monoclinic C10H12FN5O3 (space group P21) by ML-HSE06 => estimated band-gap energy 4.39 eV
amorphous SiO2/HfO2 with a mixed-oxide dipole layer (75% In, 25% Ce) by ML-r2SCAN (remark: a learned potential made the glass; this method failed a lab check; the HfO2 is largely crystalline) => V_t shift -0.244 V
Fe(110)/OsO2(110) stack by ML-r²SCAN+rVV10 (remark: this method failed a lab check) => interfacial work of separation 3.38 J m⁻²
tetragonal Pd9Tl2Sb(112) slab (space group I4mm) by an ML model of the study of adsorption in HSE06 (starting from r²SCAN's structures) => energy of adsorption of CO from the Heyd–Scuseria–Ernzerhof (HSE06) functional -1.92 eV
hexagonal Hf2Zn3Ni12Bi (space group P63/mmc), neutral Bi vacancy (V_Bi), bismuth-rich environment by ML-r2SCAN => formation energy E_f 1.55 eV
orthorhombic NaNb3O8 (sodium triniobate) (space group Pbcm) by ML-r²SCAN, quasi-harmonic to first order => direction-averaged linear expansion coefficient α_L(300 K) computed with the r2SCAN functional 7.9 ×10⁻⁶ K⁻¹
K(110)/Sr-terminated SrMoO3(001) stack by ML-r²SCAN+rVV10 (remark: this method failed a lab check) => interfacial work of separation 0.45 J m⁻²
trigonal AgRhSn2(10-10) slab (space group P-3m1) by ML-r2SCAN => surface energy γ 0.95 J m⁻²
monoclinic Ca2AgLuO6(12-1) slab (space group P21/m) by ML-r²SCAN+rVV10 => ionization potential (IP) 5.95 eV
hexagonal Zr2W3Si (space group P63/mmc) by ML-r2SCAN => estimated band-gap energy 0.00 eV
orthorhombic Rb2PdSe2 (space group Immm), Rb on the Se site (Rb_Se) by ML-r²SCAN with HSE06 band edges (remark: further charges may be stable) => ε(0/-) − E_v 1.40 eV
tetragonal BeIn2Te4 (space group I-4) by ML-r²SCAN+rVV10 => m_h 0.49 m0